Estimates from a network trained on simulations (not simulated directly):

When the (010) facet of VSrLiO₄ [Cmcm, no. 63] is calculated with ML-r2SCAN+rVV10, the ionization potential (IP) is 7.00 eV.

When glassy SiAlOxNy (Si:Al = 71:29, O:N = 67:33) is calculated with an ML model of a learned potential, the density is 2.68 g/cc.

We ran ML-r2SCAN+rVV10 with HSE06 band edges on the Pt₅Se₄ (001)/In₆S₇ (001) contact (remark: this method failed a lab check) and found that its electron injection barrier is 0.37 eV.

When the (010) surface of Lu2Cu(SeO4)2(TeO3)2 [P-1] (from the bulk band edges) is calculated with ML-hybrid DFT (HSE06), the ionization potential (IP) is 8.18 eV.

We ran ML-r2SCAN+rVV10 with HSE06 band edges on the NaBiO₃ (0001)/Si (100) heterointerface and found that its Ev(NaBiO₃) - Ev(Si) is -2.65 eV.

We ran ML-DFT (r2SCAN) on a neutral V_Al center in AlPtOs₂ [Fm3̄m, no. 225] (Al-rich) and found that its E_form is 2.37 eV.

When KFrPH [P3m1, no. 156] is calculated with ML-r2SCAN+rVV10, the electron effective mass is 0.28 mₑ.

When P63/mcm Ti5Si3(0001) on I-42m Zr3GeO8(101) is calculated with ML-r2SCAN+rVV10 with HSE06 band edges (remark: this method failed a lab check), the electron injection barrier is 1.06 eV.

We ran ML-DD-RSH-CAM on P vacancy in Ca5Si2P8 [I-4m2] (remark: further charges may be stable) and found that its (1-/0) level relative to the valence band maximum is 1.55 eV.

We ran ML-hybrid DFT (HSE06) on CuGe₉ [I4̄, no. 82] and found that its estimated electronic band gap is 0.00 eV.

We ran ML-DFT (r2SCAN) on a neutral V_S center in TiLi₂S₃ [Fddd, no. 70] (S-rich) and found that its E_form is 2.72 eV.

When the (112) facet of AuPdSr₂N [P4/mmm, no. 123] is calculated with ML-DFT (r2SCAN), the workfunction is 2.60 eV.